Q: What does ML-DFT-r2SCAN give for ordered Ta0.5Nb0.5B (Amm2, no. 38)?
A: The lowest volume plasmon energy E_p is 23.0 eV.

Task: estimate the ML-DFT-r2SCAN result for C1 P1 Ti2 (R-3m, no. 166).
Answer: lowest volume plasmon energy E_p 20.2 eV

Q: What does ML-DFT-r2SCAN give for Mg2IrAg (P4/mmm)?
A: The lowest volume plasmon energy E_p is 13.1 eV.

Q: What does ML-DFT-r2SCAN give for C2 Mg1 Sn1 Zr4 (P-6m2, no. 187)?
A: The lowest volume plasmon energy E_p is 15.7 eV.

Q: What does ML-DFT-r2SCAN give for Al2 Ca1 Mg1 Zr10 (C2/m, no. 12)?
A: The lowest volume plasmon energy E_p is 15.6 eV.

Task: estimate the ML-DFT-r2SCAN result for Al7 As2 Co7 Pd1 Ti16 (I4/mmm, no. 139).
Answer: lowest volume plasmon energy E_p 17.5 eV

Q: What does ML-DFT-r2SCAN give for Nd2 Ru2 Sc3 (C2/m, no. 12)?
A: The lowest volume plasmon energy E_p is 11.4 eV.

Q: What does ML-DFT-r2SCAN give for Ca3 In4 Pd2 (C2/m, no. 12)?
A: The lowest volume plasmon energy E_p is 11.3 eV.

Q: What does ML-DFT-r2SCAN give for Ir7 Mn1 Ni2 Ti3 Zr3 (Cmcm, no. 63)?
A: The lowest volume plasmon energy E_p is 13.8 eV.

Q: What does ML-DFT-r2SCAN give for Au1 Cu1 Ge1 Zn1 (F-43m, no. 216)?
A: The lowest volume plasmon energy E_p is 13.5 eV.

Q: What does ML-DFT-r2SCAN give for Sc2 Sr1 Te4 Y1 (P2/m, no. 10)?
A: The lowest volume plasmon energy E_p is 14.5 eV.

Task: estimate the ML-r²SCAN+rVV10 result for As1 Se1 Ta1 (Immm, no. 71).
Answer: lowest volume plasmon energy E_p 21.5 eV

Task: estimate the ML-DFT-r2SCAN result for Hf1 Mn3 Y2 (Cmmm, no. 65).
Answer: lowest volume plasmon energy E_p 13.7 eV

Q: What does ML-DFT-r2SCAN give for La10Ta2Al3Rh12 (R3)?
A: The lowest volume plasmon energy E_p is 12.0 eV.

Task: estimate the ML-DFT-r2SCAN result for Sn2 U1 (Imma, no. 74).
Answer: lowest volume plasmon energy E_p 14.3 eV

Q: What does ML-DFT-r2SCAN give for Ga3 Li3 Mg3 Pd10 Zr1 (Fddd, no. 70)?
A: The lowest volume plasmon energy E_p is 12.3 eV.

Task: estimate the ML-DFT-r2SCAN result for Cu4 Ir2 Nb3 Si2 Y5 (C2/m, no. 12).
Answer: lowest volume plasmon energy E_p 15.3 eV

Q: What does ML-DFT-r2SCAN give for Co1 Fe1 Rh2 Sr4 Zn3 (R3m, no. 160)?
A: The lowest volume plasmon energy E_p is 8.8 eV.

Task: estimate the ML-DFT-r2SCAN result for Bi1 Pd2 Sn1 Sr1 (P4/nmm, no. 129).
Answer: lowest volume plasmon energy E_p 11.7 eV

Q: What does ML-DFT-r2SCAN give for Y2CoRhZn (I-42m)?
A: The lowest volume plasmon energy E_p is 12.5 eV.

Q: What does ML-DFT-r2SCAN give for In1 La4 Zn1 (C2/m, no. 12)?
A: The lowest volume plasmon energy E_p is 10.9 eV.

Q: What does ML-DFT-r2SCAN give for Ni7Cu4Zn (P-1)?
A: The lowest volume plasmon energy E_p is 10.7 eV.

Q: What does ML-DFT-r2SCAN give for As4 Ca2 Ni1 Pd3 (P-4m2, no. 115)?
A: The lowest volume plasmon energy E_p is 15.4 eV.

Q: What does ML-DFT-r2SCAN give for Al6 Ba1 Mg6 Sn1 (Immm, no. 71)?
A: The lowest volume plasmon energy E_p is 12.2 eV.